ML estimates for real and hypothetical materials.

We ran ML-r²SCAN on the Au2Ag2Ga10YCa (013) surface (Immm, no. 71) and found that its work function is 4.10 eV.
We ran ML-r²SCAN on Ni(AlH4)2 (P-4n2) and found that its shear modulus is 30.2 GPa.
When the trigonal SrMg2Sb2(0001)/tetragonal Ba2ZnN2(001) interface is calculated with ML-r2SCAN+rVV10 with HSE06 band edges, the valence offset (film less substrate) is 0.61 eV.
We ran ML-r²SCAN on a-SiO2/(Bi,Mo)O_x/a-HfO2 (Bi:Mo = 50:50 in the interlayer) (remark: a learned potential made the glass; this method failed a lab check; the HfO2 is largely crystalline) and found that its threshold shift is -0.491 V.
When the (001) surface of Sc8OsPt2 (C2/m) is calculated with ML-r²SCAN, the surface energy is 1.39 J/m².
We ran ML-r2SCAN+rVV10 on monolayer phosphorene on TiN(110) and found that its unrelaxed work of separation is 2.02 J/m².
We ran ML-r2SCAN+rVV10 on the As–O exchange defect in As2O3 (diarsenic trioxide) (C2/m, no. 12) (charge: 0) and found that its energy to exchange two nearby atoms is 4.38 eV.
We ran ML-r2SCAN+rVV10 on MgSr2Cl6 (P2_1/c, no. 14) and found that its mean electron effective mass is 0.46 electron masses.
We ran ML-HSE06 on Co4ZrHf (F-43m, no. 216) and found that its predicted band gap is 0.00 eV.
We ran ML-r2SCAN+rVV10 on MnBaOS (P6_3mc, no. 186) and found that its formation energy is -2.15 eV per atom.
We ran ML-RPBE on the Mn11N8 (100) surface (Pnma, no. 62) and found that its adsorption energy of H by RPBE is -0.39 eV.
We ran ML-r2SCAN+rVV10 on Nb2SrK2O7 (I4/mmm, no. 139) and found that its shear modulus is 58 GPa.
We ran ML-HSE06 on TaTi3Ba4O12 (Im-3m, no. 229) and found that its predicted band gap is 0.00 eV.
When LaYTiGeO7 (I4/m) is calculated with ML-HSE06, the predicted band gap is 4.78 eV.
We ran ML-r2SCAN+U on Mn5Ba5O14 (Ama2, no. 40) and found that its hole mass is 16.9 m_e.
We ran ML-HSE06 on Fe on K's site in K2MgPuO6 (Fm-3m) (remark: further charges may be stable) and found that its transition level above valence band (0/-1) is 2.49 eV.
We ran ML-DD-RSH-CAM on the point defect Li_Cd in In2CdGeAs4 (I-42m, no. 121) (remark: further charges may be stable) and found that its transition level above valence band (0/-1) is 0.00 eV.
When indium in gold at 650 K is calculated with ML-r²SCAN, the free energy of segregation to grain boundaries is -0.25 eV.
When TcAgCa2O6 (P2_1/c, no. 14) is calculated with ML-r²SCAN, the electronic permittivity by r2SCAN is 9.7.
When H14C10NO3 (C222, no. 21) is calculated with ML-r2SCAN+rVV10, the predicted band gap is 3.36 eV.
When rhombohedral Ca2AsI(0001) with a cubic PtSn2(111) overlayer is calculated with ML-r2SCAN+rVV10 with HSE06 band edges (remark: this method failed a lab check), the electron barrier is 1.08 eV.
We ran ML-r2SCAN+rVV10 with HSE06 band edges on CuAu(101) on HfO2(001) (tetragonal zirconia structure) and found that its electron barrier is 1.89 eV.
When Pt9InSb2 (P4/mmm) is calculated with ML-r²SCAN, the predicted band gap is 0.00 eV.
We ran ML-r²SCAN on Al and Cu on each other's sites in MnCuAl (P63/mmc) (charge: 0) and found that its energy to exchange two nearby atoms is 0.47 eV.